crystal & symmetry & system & theory & remark & result \\
\hline
MgCeP2 & R-3m & - & ML-HSE06 & - & estimated electronic band gap 1.24 eV \\
MoAlO4 & C2/c, #15 & - & ML-r2SCAN+U & - & conduction-band effective mass 2.8 m_e \\
WAlS3 & R3m & interstitial Mg & an ML model of the study of a defect (r2SCAN+rVV10, against HSE06's band edges) & further charges may be stable & defect formation energy for a midgap Fermi level, minimized over the allowed atomic chemical potentials 2.79 eV \\
tetragonal MoSi2(101)/scheelite-type ZrGeO4(112) & - & - & ML-r2SCAN+rVV10 & this method failed a lab check & ideal work of separation (W_sep) 2.03 J m-2 \\
Al3IrMo & C2/m, #12 & - & ML-r2SCAN & - & B_0 184 GPa \\
amorphous SiAlLaOx (Si:Al:La = 85:12:3) & - & - & an ML model of a learned potential & - & density 2.35 g/cm3 \\
body-centered tetragonal In(001)/hexagonal MnAs(10-10) & - & - & ML-r2SCAN+rVV10 & this method failed a lab check & ideal work of separation (W_sep) 1.06 J m-2 \\
(10-17)-oriented ZnK4P2 surface & R-3m, #166 & - & ML-r2SCAN & - & surface energy 0.25 J m-2 \\
UAg2Sr2Se6 & C2/m, #12 & - & ML-r2SCAN+rVV10 & - & effective mass of holes 0.95 m_e \\
CuTmSrS3 & Cmcm, #63 & - & ML-r2SCAN+rVV10 & - & B_0 65 GPa \\
LaKSiS4 & P2_1, #4 & - & ML-r2SCAN+rVV10 & - & estimated electronic band gap 3.15 eV \\
β-Al0.75Ga1.25O3/β-In0.5Ga1.5O3 on β-Ga2O3(001) & - & - & an ML model of a dielectric-dependent hybrid with spin–orbit coupling & this method failed a lab check & ΔE_c (second layer relative to the first layer) -0.97 eV \\
O5H6N3Br & P-1, #2 & - & ML-r2SCAN+rVV10 & - & conduction-band effective mass 6.0 m_e \\
ReIn2K3Sb3As & P-1, #2 & - & ML-r2SCAN & - & estimated electronic band gap 0.60 eV \\
MoIn2Sr4O7F6 & P3, #143 & fluorine vacancy defect (v(F)) & ML-HSE06 & further charges may be stable & (+/0) CTL above the VBM 3.32 eV \\
IrSnTiHf3 & Cmmm, #65 & - & ML-r2SCAN & - & estimated electronic band gap 0.00 eV \\